Estimates, from a fitted model

ML-estimated Debye temperature [K]:
Ir0.3074Ti0.2726Rh0.36Se2 = 280
Ba2 Ca1 Sb2 = 175
Lu1 Sc1 Si2 = 410
Nb3 O6 Si1 = 508
Bi2 Cr2 Sr1 = 172
In4 Mg7 Pr3 = 260
BaNa2SnS2Se2 = 210
Mg1 Sc6 Sn6 = 312
Li2Pd2.94BGa0.06 = 235
Hf6Al5.85Pd1.15 = 332
Ag2 As2 Ca1 = 235
Mn4 Si12 Sr1 = 633
As2 Bi1 = 201
Ba1 P12 Ru4 = 550
La2.24In1.28Mg0.1Au0.38 = 177
BaPd2Si1.5C0.5 = 258
KMn6Mo6C11 = 534
B1 Ce1 Mo2 Si2 = 409
Ba2Cu0.14K1.86NiSe2O2 = 202
N1 Pd3 Zn1 = 245
TmAl2Li5 = 352
Ba1 Fe1 Sb2 Zr1 = 225
Zr0.92Au0.08 (P6/mmm, #191) = 248
Ga2 Si1 W5 = 367